Rough figures, taken from calculations and perturbed at random.

Result for a N-for-O substitution complexed with a vacant O site in ZrSiO4 (I41/amd, no. 141) (remark: N_O–v_O(+1) has rearranged away from the named sites), approximate hybrid DFT (HSE06) level, transition level above valence band (+1/-1): 3.64 eV.
The approximate hybrid DFT (HSE06) data give the transition level above valence band (+2/+1) for a Si-for-Sc substitution complexed with a Zr-for-Sc substitution in cubic Sc2O3 as 4.64 eV.
In the case of a Hf-for-Si substitution complexed with a N-for-O substitution in α-quartz SiO2, the transition level above valence band (+2/+1) from approximate PBE0 is about 1.89 eV.
The transition level above valence band (-1/-3) for a B-for-Si substitution complexed with interstitial O in beta-Si3N4 (remark: the host may rearrange around B_Si–O_i(-3); B_Si–O_i can rearrange into a lower defect), according to approximate hybrid DFT (HSE06), is about 3.4 eV.
The predicted transition level above valence band (+1/0) for a Sr-for-La substitution complexed with interstitial H in rhombohedral AlLaO3 (R-3c, no. 167), using approximate PBE0, is 0.35 eV.
System: a N-for-O substitution complexed with a Sr-for-Hf substitution in HfO2 (Pca21, no. 29); functional: approximate PBE0; transition level above valence band (+2/+1): about 2.31 eV.
Next is a Si-for-As substitution complexed with a Zn-for-Ga substitution in ZB GaAs, where approximate hybrid DFT (HSE06) puts the transition level above valence band (-1/-2) at 0.4 eV.
The short answer is that the approximate PBE0 transition level above valence band (-3/-5) for As on Si's site next to a vacancy of Si in alpha-quartz SiO2 (P3221) (remark: As_Si–v_Si(-3) may not be converged; As_Si–v_Si(-5) can rearrange into a lower defect; the host may rearrange around As_Si–v_Si(-5); As_Si–v_Si(-5) may not be converged) is 7.32 eV.
We consider Hf vacancy in monoclinic HfO2 (P21/c) (remark: v_Hf(+1) can rearrange into a lower defect; the host may rearrange around v_Hf(+1); a lower state of v_Hf(+1) may be missing; the host may rearrange around v_Hf(0)), for which the approximate hybrid DFT (HSE06) transition level above valence band (+1/0) is about 1.1 eV.
Estimated transition level above valence band (-3/-5) for a vacant Hf site complexed with interstitial H in ferroelectric orthorhombic HfO2 (remark: v_Hf–H_i(-5) may not be converged) (approximate hybrid DFT (HSE06)): about 5.2 eV.
For reference, the approximate hybrid DFT (HSE06) transition level above valence band (+3/+2) for a C-for-O substitution complexed with a Si-for-Zr substitution in monoclinic ZrO2 (P21/c, no. 14) is 2.85 eV.
In this work, the transition level above valence band (+1/0) for interstitial F in CaF2 (Fm-3m) (remark: the host may rearrange around F_i(+1)) at the approximate DFT (r2SCAN) level is 0.19 eV.
